1. In0.5Ga0.5As0.0625Sb0.9375/In0.875Ga0.125Sb on In0.125Al0.875Sb(001): ML-HSE06 + spin-orbit coupling (remark: this method failed a lab check) hole barrier from the first layer into the second -0.16 eV
2. GaAs/In0.4375Al0.5625As0.25P0.75 heterojunction, (110) orientation, at the in-plane lattice constant of GaP: ML-HSE06 + spin-orbit coupling (remark: this method failed a lab check) hole barrier from the first layer into the second 0.63 eV
3. In0.6875Al0.3125As0.9375P0.0625/GaAsSb (Sb fraction 0.4375) heterojunction, (001) orientation, at the in-plane lattice constant of GaAs: ML-HSE06 + spin-orbit coupling (remark: this method failed a lab check) hole barrier from the first layer into the second -0.54 eV
4. InGaAs (In fraction 0.25)/AlGaAs (Al fraction 0.0625) heterojunction, (001) orientation, at the in-plane lattice constant of Al0.875Ga0.125P: ML-HSE06 + spin-orbit coupling (remark: this method failed a lab check) hole barrier from the first layer into the second 0.16 eV
5. HgCdS (Hg fraction 0.5)/Al0.625Ga0.375As0.25Sb0.75 heterojunction, (110) orientation, at the in-plane lattice constant of GaSb: ML-HSE06 + spin-orbit coupling (remark: this method failed a lab check) hole barrier from the first layer into the second -1.11 eV
6. ZnCdS (Zn fraction 0.5)/AlGaP (Al fraction 0.9375) heterojunction, (001) orientation, at the in-plane lattice constant of GaP: ML-HSE06 + spin-orbit coupling (remark: this method failed a lab check) hole barrier from the first layer into the second -0.50 eV
7. GaAs/AlAsP (P fraction 0.625) heterojunction, (001) orientation, at the in-plane lattice constant of AlAs0.125P0.875: ML-HSE06 + spin-orbit coupling (remark: this method failed a lab check) hole barrier from the first layer into the second 1.01 eV
8. In0.1875Al0.1875Ga0.625As/AlPSb (Sb fraction 0.5625) heterojunction, (001) orientation, at the in-plane lattice constant of GaAs: ML-HSE06 + spin-orbit coupling (remark: this method failed a lab check) hole barrier from the first layer into the second -0.22 eV